{"formula": "CuLiVO4", "sg": "Cmcm", "case": "(010) surface", "xc": "ML-RPBE", "E_ads(N) from RPBE [eV]": 3.00}
{"formula": "(001) tetragonal Cr2BeSb surface", "sg": "P4/nmm", "xc": "an ML model of the study of adsorption in HSE06 (starting from r²SCAN's structures)", "OH adsorption energy (HSE06) [eV]": 0.50}
{"formula": "NbMnB", "sg": "P-62m", "case": "(11-21) surface", "xc": "ML-RPBE", "CH3 adsorption energy (RPBE) [eV]": -0.11}
{"formula": "Zn3NiO4", "sg": "I4/mmm", "case": "(100) surface", "xc": "an ML model of the study of adsorption in HSE06 (starting from r²SCAN's structures)", "DFT-HSE06 adsorption energy of atomic hydrogen [eV]": 0.66}
{"formula": "orthorhombic iron rhodium (FeRh)", "sg": "Pnma", "case": "(210)-oriented surface", "xc": "ML-r²SCAN", "oxygen adsorption energy calculated with the r²SCAN functional [eV]": -0.46}
{"formula": "Sm2Fe4Ru13", "sg": "R3m", "case": "(10-11) surface", "xc": "ML-RPBE", "E_ads(N) from RPBE [eV]": -1.07}
{"formula": "(301) tetragonal MgPt7Sb2 surface", "sg": "I4/mmm", "xc": "ML-RPBE", "E_ads(H) from RPBE [eV]": -0.50}
{"formula": "(211) tetragonal RaCaTi2O6 surface", "sg": "I4mm", "xc": "ML-RPBE", "CO adsorption energy (RPBE) [eV]": -0.30}
{"formula": "(110) tetragonal Zr4GaP surface", "sg": "P4/mcc", "xc": "ML-RPBE", "E_ads(H) from RPBE [eV]": -0.86}
{"formula": "(001) tetragonal Sc5GeTe4 surface", "sg": "I4/m", "xc": "ML-RPBE", "E_ads(N) from RPBE [eV]": -0.54}
{"formula": "Mn3Ni8Si5", "sg": "Pm-3m", "case": "(110) surface", "xc": "an ML model of the study of adsorption in HSE06+D4 (starting from r²SCAN+rVV10's structures)", "HSE06-D4 Ead of S [eV]": -2.26}
{"formula": "(102) tetragonal NdAlSb2 surface", "sg": "I-42d", "xc": "ML-RPBE", "OOH adsorption energy (RPBE) [eV]": 2.09}